a-Si–P–O–H (72 at.% Si, 11 at.% P, 4 at.% O and 13 at.% H, 2.249 g/cm3)
functional: ML-r²SCAN+rVV10
remark: a learned potential made the glass
Young's modulus of elasticity: 93 GPa

Rb3KO2 (P-4), (111) surface, from the bulk band edges
functional: ML-HSE06
ionization potential (IP): 2.20 eV

HfTaNb4Si6Ga5Te (P4mm)
functional: ML-r2SCAN
E_f: -0.50 eV per atom

YIn/BAs(001) interface
functional: ML-r2SCAN
interfacial energy γ: -0.50 J/m2

gallium orthoborate (#9)
functional: ML-r2SCAN
low-frequency dielectric constant: 6.07

K2HfSi3O9 (P63/m)
functional: ML-HSE06
electronic part of the relative permittivity (ε_el): 2.57

Si15H16Cl2N2Pd (#2)
functional: ML-r²SCAN+rVV10
electron effective mass m*: 2.36 m₀

CaSc2S4 (#62), fluorine dopant on a sulfur site (F_{S})
functional: ML-r²SCAN with HSE06 band edges
remark: further charges may be stable
(+1/0) CTL above the VBM: 2.25 eV

Ce4Sm11Dy4Er11S44 (P-3m1)
functional: ML-HSE06
remark: 4f levels left out
estimated bandgap: 1.77 eV

Cu5Al8 (I-43m), Al and Cu on each other's sites, charge: 0
functional: ML-r2SCAN
formation energy of a pair of neighbouring anti-site defects: 0.87 eV

ordered Mg1.5Zn0.5Ge (#72)
functional: ML-r2SCAN
E_f: -0.19 eV per atom

In0.69Zn0.21Ge0.1O1.45 glass
functional: ML-r2SCAN
remark: a learned potential made the glass
zero-frequency dielectric constant: 15.0

Mg2HgTe3 (010) surface (#9)
functional: ML-r²SCAN+rVV10
ionization potential (IP): 5.86 eV

Al0.8Mg0.2O1.4/SiGe interface
functional: ML-r²SCAN with hybrid band edges
remark: a learned potential made the glass; this method failed a lab check
conduction band offset (Al0.8Mg0.2O1.4 relative to SiGe): 2.07 eV

CaMn4Sn6 (#121)
functional: ML-r2SCAN
elastic shear modulus: 25.7 GPa

Sn0.54In0.31Ge0.15O1.85 glass
functional: ML-r²SCAN+rVV10
remark: a learned potential made the glass
formation energy per atom (E_form): -1.75 eV per atom

C8H20AlNO (#2)
functional: ML-r²SCAN+U
estimated bandgap: 4.87 eV

Zn10H24AlNO (#2)
functional: ML-r²SCAN+rVV10
electron effective mass m*: 0.72 m₀

Ba3InRhO6 (#2)
functional: ML-r²SCAN+U
E_f: -2.34 eV per atom

monolayer Bi2Se3 on Rh(111)
functional: ML-r²SCAN+rVV10 with HSE06 band edges
remark: this method failed a lab check
n-type barrier height: -0.66 eV

Ni3Ir2Ga3 (#65)
functional: ML-r2SCAN
plasma frequency: 3.70 eV

Ag2NbO3 (#14), interstitial oxygen diffusion, path: the easiest
functional: ML-r²SCAN+rVV10 on a learned potential's paths
migration barrier: 0.66 eV

rubidium hydroxide (#11), rubidium-on-oxygen antisite (Rb_{O})
functional: ML-r²SCAN with HSE06 band edges
remark: further charges may be stable
(+1/0) CTL above the VBM: 4.40 eV

ordered Mg0.5Hg0.5SnAs2 (#82), carbon dopant on an arsenic site (C_{As})
functional: ML-r²SCAN+rVV10 with HSE06 band edges
remark: further charges may be stable
acceptor ionization energy (0/-1): 0.00 eV

Al2Sn(BO3)2F2 (#141), nitrogen dopant on an oxygen site (N_{O})
functional: ML-HSE06
remark: further charges may be stable
acceptor ionization energy (0/-1): 1.89 eV

MgGa3P7 (Amm2)
functional: ML-r²SCAN+rVV10
isotopically pure average lattice thermal conductivity at 300 K (r2SCAN, BTE): 11.8 W/mK

Al0.26Sb0.06Te0.68 glass
functional: an ML model of a learned potential
ρ_mass: 5.02 g/cm³

TiV5Mn4 (#123)
functional: ML-r2SCAN
bulk elastic modulus: 93 GPa

Zr0.32As0.09Se0.59 glass
functional: ML-r²SCAN+rVV10
remark: a learned potential made the glass
formation energy per atom (E_form): -1.18 eV per atom

Ga0.67Sn0.33O1.67 glass
functional: ML-r2SCAN
remark: a learned potential made the glass
zero-frequency dielectric constant: 12.7

CsTa3S6 (#193)
functional: ML-r2SCAN
estimated bandgap: 0.00 eV

CaCu2V2O8 (#14)
functional: ML-r²SCAN+U
bulk elastic modulus: 84 GPa